Predictions of a model fitted to DFT for possibly hypothetical materials (not simulated directly).

Formula & Theory & Remark & CBM of KTaO₃ relative to LaGa₀.₂₅Sc₀.₇₅O₃ [eV] \\
\hline
LaGaₓSc₁₋ₓO₃ (x = 0.25)/potassium tantalate heterostructure, pseudomorphic on PrScO₃(001) & an ML model of a dielectric-dependent hybrid + SOC & this method failed a lab check & -2.69 \\